Surrogate-model predictions for known or invented materials.

We ran ML-DFT (r2SCAN) on a dilute Mo solute in Sn (I41/amd) and found that its dissolution energy from the elemental solute is 2.18 eV. When a GaAs0.1875Sb0.8125/In0.625Al0.375Sb heterostructure, (110) orientation, at the in-plane lattice constant of InSb is calculated with ML-HSE06 + SOC (remark: this method failed a lab check), the valence band offset (GaAs0.1875Sb0.8125 relative to In0.625Al0.375Sb) is 0.31 eV. We ran ML-r²SCAN with HSE06's shift on amorphous Ta58Ti30La12 oxide (remark: a learned potential made the glass; this method failed a lab check) and found that its estimated optical band gap Eg from the Tauc plot is 4.38 eV. When KLiGd9Nb3O22 (#18) is calculated with ML-DFT (r2SCAN), the orientation-averaged linear expansion coefficient α(300 K) is 9.0 10⁻⁶/K. We ran ML-DFT (r2SCAN) on the Ca–Te antisite pair in Li12Ca3Mg3Te6O26 (#2) (charge: 0) and found that its defect formation energy E_form of a closely spaced antisite pair is 1.82 eV. We ran ML-DFT (r2SCAN) on Ca3Sc14V2B32P18 (#6) (remark: without LO-TO splitting) and found that its top zone-centre optical mode is 959 1/cm. When NaSr2ZnSiGe3 (#129) is calculated with ML-DFT (r2SCAN), the modulus of rigidity is 29.7 GPa. When C2/m NbSb2(20-1) on P4mm BaTiO3(100) is calculated with ML-r²SCAN+rVV10 (remark: this method failed a lab check), the ideal work of separation is 0.61 J/m². When Sr5As2S2 (#26) is calculated with ML-DFT (r2SCAN) (remark: without LO-TO splitting), the top zone-centre optical mode is 242 1/cm. When Hf2Ni5Ir (#55) is calculated with ML-DFT (r2SCAN), the heat of formation is -0.54 eV atom⁻¹. We ran ML-r²SCAN+rVV10 on SnOS (#24) (temperature: 300) and found that its isotopically pure average lattice thermal conductivity at 300 K (r2SCAN, BTE) is 4.4 W m⁻¹ K⁻¹. We ran ML-r²SCAN+U+rVV10 on BH4WCl6 (#15) and found that its effective hole mass is 12.4 m_e. We ran ML-r²SCAN+rVV10 on a hafnium (0001) contact to 1L-WSSe (S side down) and found that its rigid work of separation is 2.71 J/m². We ran ML-DFT (r2SCAN) on a (1 2 1)-oriented V4MoC4 surface (#87) and found that its workfunction is 4.25 eV. We ran ML-r²SCAN with hybrid band edges on amorphous La0.8Ti0.2O1.6 on monolayer MoTe2 (remark: a learned potential made the glass; this method failed a lab check) and found that its electron tunneling barrier is 3.07 eV. We ran ML-DFT (r2SCAN) on the (201) surface of In2MnGa2 (P4/mbm) and found that its r²SCAN ΔE_ads(C) is 3.36 eV. When the (001) surface of CaMnGe (P4/nmm) (from the bulk band edges) is calculated with ML-DFT (r2SCAN), the valence band maximum below the vacuum level is 2.18 eV. We ran ML-DFT (r2SCAN) on YGaSn2Pt3 (#147) and found that its intrinsic resistivity at 300 K is 20.5 micro-ohm cm. We ran ML-DFT (r2SCAN) on Ga4SnSiAs4 (#160) (temperature: 300) and found that its isotopically pure average lattice thermal conductivity at 300 K (r2SCAN, BTE) is 31.7 W m⁻¹ K⁻¹. When amorphous Y18.7Si14Ti7.2O39.7N20.4 is calculated with an ML model of a learned potential, the mass density (ρ) is 4.28 g/cc. When ScSiBiSe5 (#70) is calculated with ML-r²SCAN+rVV10, the conduction-band effective mass is 0.76 m_e. When Tc3Cd (Pm-3m) is calculated with ML-DFT (r2SCAN), the B0 is 230 GPa. We ran ML-r²SCAN+rVV10 with HSE06 band edges on the interface between potassium (110) and β-gallia-type alumina (100) and found that its Ec − EF at the interface is 0.93 eV. When Rb6GdY4ScS12 (Pnma) is calculated with ML-r²SCAN+rVV10 (remark: without LO-TO splitting), the top zone-centre optical mode is 333 1/cm. We ran ML-hybrid DFT (HSE06) on Ra4CrNp3O12 (#229) and found that its estimated bandgap energy is 2.98 eV. We ran ML-hybrid DFT (HSE06) on a (1 0 -1)-oriented Ca2NiAsO6 surface (#11) (from the bulk band edges) and found that its valence band maximum below the vacuum level is 6.71 eV. We ran ML-r²SCAN+rVV10 with HSE06 band edges on the rhombohedral RbTmO2 (0001)/α-Li3N (10-10) heterojunction (remark: 4f levels left out) and found that its valence band offset (RbTmO2 relative to Li3N) is 0.76 eV. When amorphous ZnTeSe (atomic ratio Zn:Te:Se = 4:10:86) is calculated with ML-r²SCAN with HSE06's shift (remark: a learned potential made the glass; this method failed a lab check), the estimated optical band gap Eg from the Tauc plot is 1.20 eV. When Hf3GeO8 (#2) is calculated with ML-DFT (r2SCAN) (remark: without LO-TO splitting), the top zone-centre optical mode is 819 1/cm. We ran ML-r²SCAN+rVV10 on Ca3Cd4GaS8 (#1) and found that its conduction-band effective mass is 0.67 m_e. When In4GaN2S (C2) is calculated with ML-DFT (r2SCAN), the ωp is 2.96 eV. When the (1 0 0) facet of K2(BrO2)(BrO3) (#11) is calculated with ML-DFT (r2SCAN), the surface energy γ is 0.16 J/m².